Neural-network predictions:

Calculations on ScRh3Ti4 (space group Cmcm) with ML-r²SCAN yield a square root of the mean-square Fermi velocity of 3.06 ×10⁵ m/s.
Calculations on CaFe9Mg2 (space group R-3m, no. 166) with ML-r²SCAN yield a square root of the mean-square Fermi velocity of 3.47 ×10⁵ m/s.
Calculations on Hf5Ti3Zr (space group P63/mcm, no. 193) with ML-r²SCAN yield a square root of the mean-square Fermi velocity of 2.74 ×10⁵ m/s.
Calculations on CaSi2Te (space group Pnma, no. 62) with ML-r²SCAN yield a square root of the mean-square Fermi velocity of 4.79 ×10⁵ m/s.
With ML-r²SCAN, we obtain for Au12Pd3Zn (space group I-42d, no. 122) a square root of the mean-square Fermi velocity of 9.7 ×10⁵ m/s.
With ML-r²SCAN, we obtain for TlYZn (space group P-62m, no. 189) a square root of the mean-square Fermi velocity of 4.34 ×10⁵ m/s.
With ML-r²SCAN, we obtain for Sb3Sn5Zn (space group P63/mcm, no. 193) a square root of the mean-square Fermi velocity of 7.52 ×10⁵ m/s.
Calculations on Sc4NiAg3 (space group P4/mmm) with ML-r²SCAN yield a square root of the mean-square Fermi velocity of 5.25 ×10⁵ m/s.
With ML-r²SCAN, we obtain for Ni8Rh2Zn (space group C2/m) a square root of the mean-square Fermi velocity of 3.04 ×10⁵ m/s.
Calculations on Ni2Pd3Pt2Zr8 (space group P42/mnm, no. 136) with ML-r²SCAN yield a square root of the mean-square Fermi velocity of 2.28 ×10⁵ m/s.
With ML-r²SCAN, we obtain for LaInSn6 (space group P4/mmm) a square root of the mean-square Fermi velocity of 7.60 ×10⁵ m/s.
With ML-r²SCAN, we obtain for Bi2Pd8Sc (space group Immm, no. 71) a square root of the mean-square Fermi velocity of 5.39 ×10⁵ m/s.